Rough figures, taken from calculations and perturbed at random

At the approximate hybrid DFT (HSE06) level, interstitial O next to interstitial O in α-Al2O3 (R-3c) shows an association energy ((Oᵢ–Oᵢ)¹⁺ formed from Oᵢ⁰ + Oᵢ¹⁺, isolated defects minus complex) of 1 eV.
According to approximate hybrid DFT (HSE06), the fluorine-carbon pair (F_N–C_Ga) in alpha-GaN has an association energy (Fermi level at the conduction band minimum, isolated defects minus complex) of 1.56 eV.
At the approximate hybrid DFT (HSE06) level, the sulfur-beryllium pair (S_O–Be_Ga) in monoclinic Ga₂O₃ (remark: S_O(+4) may not be converged; the host may rearrange around S_O(+4)) shows an association energy ((Be_Ga–S_O)³⁺ formed from Be_Ga¹⁻ + S_O⁴⁺, isolated defects minus complex) of 2.92 eV.
According to approximate hybrid DFT (HSE06), the tin-carbon pair (Sn_Hf–C_O) in monoclinic HfO₂ (P2₁/c) (remark: some electrons of C_O–Sn_Hf(-4) may be the host's own) has an association energy ((C_O–Sn_Hf)⁴⁻ formed from C_O²⁻ + Sn_Hf²⁻, isolated defects minus complex) of -1.2 eV.
According to approximate hybrid DFT (HSE06), the oxygen-boron pair (O_C–B_C) in 3C-SiC has an association energy (neutral pair from neutral constituents, isolated defects minus complex) of 2.51 eV.
At the approximate hybrid DFT (HSE06) level, S on P's site next to a vacancy of P in zinc-blende InP (F-43m) (remark: the host may rearrange around S_P–v_P(0)) shows an association energy (neutral pair from neutral constituents, isolated defects minus complex) of 1.01 eV.
According to approximate hybrid DFT (HSE06), interstitial O next to interstitial O in beta-Si3N4 (P63/m) (remark: O_i–O_i can rearrange into a lower defect) has an association energy (Fermi level at the valence band maximum, isolated defects minus complex) of 0.95 eV.
At the approximate hybrid DFT (HSE06) level, the sulfur-germanium pair (S_N–Ge_Al) in wurtzite AlN (P6₃mc) shows an association energy ((Ge_Al–S_N)¹⁻ formed from Ge_Al¹⁻ + S_N⁰, isolated defects minus complex) of 1.71 eV.